Surrogate-model predictions

ML-predicted r²SCAN predicts that W_i migration in ordered zincblende GaInAs2 (P-4m2) (q = +2) has a migration barrier of 0.98 eV.